Please note that all values here are machine-learned estimates of the indicated method's results, not actual calculations or measurements. Some random noise has been added.

[ML-predicted r2SCAN] The segregation energy (final minus initial energy as the dopant leaves the semiconductor interior for the best interface site) for the W_i defect at the interface that Ge(001) forms with YB2 (remark: an idealized interface) is -2.9 eV.
The predicted relaxed separation work (lower of the values for leaving the impurity on the film or on the substrate) for the Rh(111)-on-rhombohedral perovskite-type LaAlO3(10-14) interface carrying S at an areal density of 7.4 nm^-2 (remark: this method failed a lab check: a work of adhesion's change between two substrates), using ML-predicted r2SCAN+rVV10, is about 0.4 J/m².
The entry for the vacancy-centred Mg3V cluster in Ge (Fd-3m) after capturing the F_i defect records the ML-predicted HSE06 neutral-interstitial binding energy as 3.9 eV.
For the Al(111)-on-AlF3(01-12) (rhombohedral trifluoride structure) interface carrying B at a dose of 1.2e15 cm^-2 (remark: this method failed a lab check: a work of adhesion's change between two substrates), ML-predicted r2SCAN+rVV10 gives the relaxed adhesion energy (work per area to split the interface, minimized over which surface keeps the impurity) as 0.80 J/m2.
System: Si (Fd-3m) with Sn on the Si sublattice sitting right next to F on the Si sublattice; functional: ML-predicted HSE06; pair stabilization energy (energy saved by combining two neutral defects into a neutral complex): 1.4 eV.
Note that the ML-predicted r2SCAN+rVV10 interfacial work of separation (both surfaces relaxed, impurity retained by the one that binds it more strongly) for a layer of Rh(111) on a substrate of MgO(110) (rock salt structure) with O impurities at 9.6e14 cm⁻² sandwiched between them (remark: this method failed a lab check: a work of adhesion's change between two substrates) is about 1.5 J/m2.
